At the ML-r²SCAN level, Ag2Cd3Ga2HgSe8 (P2_12_12, orthorhombic) (at T = 300 K) shows a lattice heat conductivity of 0.51 W/m·K.